A fitted model's guesses (not calculations):

With ML-r2SCAN, we obtain for Th(SeO3)2(110) (P2_1/c, #14) (from the bulk band edges) a valence band maximum below the vacuum level of 7.2 eV.

Calculations on CaYNiTaO6(201) (P2_1, #4) (from the bulk band edges) with ML-r²SCAN+U yield a valence band maximum below the vacuum level of 6.4 eV.

With ML-r²SCAN+U, we obtain for MgBeTi2V2O8(111) (C222_1, #20) (from the bulk band edges) a valence band maximum below the vacuum level of 3.8 eV.

With ML-HSE06, we obtain for tetragonal GdNbO4(110) (from the bulk band edges) a valence band maximum below the vacuum level of 7.4 eV.

With ML-r2SCAN, we obtain for the (0001) surface of BaB4O6F2 (R-3m) (from the bulk band edges) a valence band maximum below the vacuum level of 7.4 eV.

With ML-HSE06, we obtain for the (31-3) surface of Lu2NiO5 (C2/m) (from the bulk band edges) a valence band maximum below the vacuum level of 7.1 eV.

With ML-r2SCAN, we obtain for the (001) surface of Na3AlS3 (P21/c) (from the bulk band edges) a valence band maximum below the vacuum level of 5.1 eV.

Calculations on CaY2CuO5(100) (Pnma, #62) (from the bulk band edges) with ML-r2SCAN yield a valence band maximum below the vacuum level of 4.8 eV.

With ML-HSE06, we obtain for the (11-22) surface of RaSr2Se3 (P-3m1) (from the bulk band edges) a valence band maximum below the vacuum level of 4.8 eV.

With ML-HSE06, we obtain for Li2CaO2(011) (Immm, #71) (from the bulk band edges) a valence band maximum below the vacuum level of 4.7 eV.

With ML-r²SCAN+U, we obtain for the (101) surface of MgF2 (P42/mnm) (from the bulk band edges) a valence band maximum below the vacuum level of 9.5 eV.

Calculations on Ca2MgWO6(110) (Fm-3m, #225) (from the bulk band edges) with ML-HSE06 yield a valence band maximum below the vacuum level of 7.4 eV.